Predictions of a model fitted to DFT (not simulated directly).

ML-r2SCAN meta-GGA gives Fe60Co29Si2B9 glass (remark: a learned potential made the glass) a density of 7.78 g/cm³.
ML-r²SCAN+rVV10 gives Ba4SnBi4 in R-3m, #166 an energy of formation of -0.95 eV per atom.
ML-DD-RSH-CAM predicts that Zn_Al in ZnAl2O4 in P-4, #81 (remark: further charges may be stable) has a transition level above valence band (0/-1) of 3.12 eV.
ML-r²SCAN+rVV10 predicts that L12 Ni3Si (100)/eulytite-type Bi4Ge3O12 (100) (remark: this method failed a lab check) has a work of separation of 1.95 J/m².